A fitted model's guesses for real and hypothetical materials (not simulated directly).

Calculations on a neutral iron vacancy (V(Fe)) in FeMn3Hf2 (R-3m) (Fe-rich) with ML-r2SCAN meta-GGA yield a defect formation enthalpy ΔHf of 2.63 eV.
Calculations on a neutral tellurium vacancy (V(Te)) in Sc9K2CsTe12 (C2/m) (Te-rich) with ML-r2SCAN+rVV10 yield a defect formation enthalpy ΔHf of 3.89 eV.
Calculations on a neutral sulfur vacancy (V(S)) in rock-salt TiS (S-rich) with ML-DFT (PBEsol) yield a defect formation enthalpy ΔHf of 3.65 eV.
With ML-r2SCAN meta-GGA, we obtain for a neutral lanthanum vacancy (V(La)) in Rh2CuAl2LaSr (Cm) (La-rich) a defect formation enthalpy ΔHf of 3.53 eV.
Calculations on a neutral arsenic vacancy (V(As)) in Zn2Pd8As (Immm) (As-rich) with ML-r2SCAN meta-GGA yield a defect formation enthalpy ΔHf of 2.97 eV.
With ML-r2SCAN meta-GGA, we obtain for a neutral S vacancy in Sc3AsS2 (C2/m) (S-rich) a defect formation enthalpy ΔHf of 4.55 eV.
Calculations on a neutral manganese vacancy (V(Mn)) in MnTh3Si5 (Imma) (Mn-rich) with ML-r2SCAN meta-GGA yield a defect formation enthalpy ΔHf of 0.76 eV.
Calculations on a neutral oxygen vacancy (Vac(O)) in V4Ag2BaO12 (P4/nbm) (O-rich) with ML-r2SCAN meta-GGA yield a defect formation enthalpy ΔHf of 3.95 eV.
With ML-r2SCAN meta-GGA, we obtain for the neutral vacancy (V(Zn)) in Zn (Im-3m) (Zn-rich) a defect formation enthalpy ΔHf of 0.17 eV.
With ML-r2SCAN meta-GGA, we obtain for a neutral Co vacancy in CoAl6 (Cmcm) (Co-rich) a defect formation enthalpy ΔHf of 2.37 eV.
With ML-r2SCAN meta-GGA, we obtain for a neutral O vacancy in La3Al5O12 (Ia-3d) (O-rich) a defect formation enthalpy ΔHf of 6.81 eV.
Calculations on a neutral sulfur vacancy (V(S)) in Pd3TaLi3S4 (P-43m) (S-rich) with ML-r2SCAN meta-GGA yield a defect formation enthalpy ΔHf of 3.05 eV.
Calculations on a neutral molybdenum vacancy (V(Mo)) in MoCuO3 (C2/m) (Mo-rich) with ML-r2SCAN meta-GGA yield a defect formation enthalpy ΔHf of 4.50 eV.
Calculations on a neutral oxygen vacancy (V(O)) in PaMnSi2O8 (Fddd) (O-rich) with ML-r2SCAN+U yield a defect formation enthalpy ΔHf of 3.28 eV.
With ML-r2SCAN+rVV10, we obtain for a neutral Cd vacancy in AgCd2AlTe4 (I-42m) (Cd-rich) a defect formation enthalpy ΔHf of 2.47 eV.
With ML-r2SCAN meta-GGA, we obtain for a neutral boron vacancy (V(B)) in InHgBO4 (Cmcm) (B-rich) a defect formation enthalpy ΔHf of 9.40 eV.
With ML-r2SCAN meta-GGA, we obtain for a neutral nickel vacancy (V(Ni)) in Sn2Ni3O2 (R-3m) (Ni-rich) a defect formation enthalpy ΔHf of 0.30 eV.
Calculations on a neutral copper vacancy (V(Cu)) in CuY2Ge7 (I4/mcm) (Cu-rich) with ML-r2SCAN meta-GGA yield a defect formation enthalpy ΔHf of 0.50 eV.
With ML-r2SCAN+rVV10, we obtain for a neutral selenium vacancy (V(Se)) in ZnSe (Cmcm) (Se-rich) a defect formation enthalpy ΔHf of 2.71 eV.
Calculations on a neutral scandium vacancy (V(Sc)) in ScSi3Ge3Te10 (P6_3/mmc) (Sc-rich) with ML-r2SCAN+rVV10 yield a defect formation enthalpy ΔHf of 4.71 eV.
With ML-r2SCAN+rVV10, we obtain for a neutral tellurium vacancy (V(Te)) in BeMgTe2 (R3m) (Te-rich) a defect formation enthalpy ΔHf of 3.50 eV.
Calculations on a neutral gallium vacancy (V(Ga)) in Ga2SiTe5 (P2_1) (Ga-rich) with ML-r2SCAN+rVV10 yield a defect formation enthalpy ΔHf of 1.99 eV.
With ML-r2SCAN meta-GGA, we obtain for a neutral nitrogen vacancy (V(N)) in U3SnN6 (P6_3/mcm) (N-rich) a defect formation enthalpy ΔHf of 1.06 eV.
With ML-r2SCAN meta-GGA, we obtain for a neutral O vacancy in Sr5Ag2O8 (I-4m2) (O-rich) a defect formation enthalpy ΔHf of 1.59 eV.